Machine-learning estimates, not calculations

Calculations on the Ge-Mo pair (Ge_{Sr}–Mo_{Sr}) in antiferrodistortive SrTiO3 with surrogate hybrid DFT (HSE06) (remark: shallow levels aren't counted) yield a (+1/0) level relative to the valence band maximum of 3.12 eV.
With ML-estimated hybrid DFT (HSE06), we obtain for the H-K pair (H_{i}–K_{i}) in cubic Y2O3 in Ia-3 a binding energy (E_F = E_v + E_g/2, positive = bound) of -0.17 eV.
With estimated hybrid DFT (HSE06), we obtain for the B-C pair (B_{Si}–C_{Zr}) in zircon-type ZrSiO4 (remark: shallow levels aren't counted) a (-3/-5) level relative to the valence band maximum of 6.35 eV.
Calculations on the Be-Pd pair (Be_{Si}–Pd_{Si}) in 4H-SiC in P63mc with ML-predicted hybrid DFT (HSE06) yield a binding energy (neutral pair from neutral constituents, positive = bound) of 0.84 eV.